Surrogate-model predictions

Within ML-predicted HSE, Na incorporated on the Ge sublattice adjacent to C incorporated on the O sublattice in rutile germanium(IV) oxide (No. 136) is found to have a binding energy ((C$_{\mathrm{O}}$–Na$_{\mathrm{Ge}}$)$^{•}$ formed from C$_{\mathrm{O}}^{••}$ + Na$_{\mathrm{Ge}}$′, energy cost of separating the pair) of 5.26 eV.

S-vacancy-assisted migration of S-site Te in zinc monosulfide (ZnS) (No. 216) (zinc-blende, singly positive) was studied in ML-predicted HSE, where its migration barrier equals 2.52 eV.

Mn on Hf's site next to interstitial Be in HfZrO4 (Pc) (an ordered alloy) was studied in ML-HSE (remark: shallow levels aren't counted), where its transition level ε(4+/3+) measured from the VBM equals 0.32 eV.

Within surrogate HSE, Sn incorporated on the Al sublattice adjacent to C incorporated on the O sublattice in α-aluminum(III) oxide (No. 167) is found to have a binding energy (Fermi level at the conduction band minimum, energy cost of separating the pair) of 0.07 eV.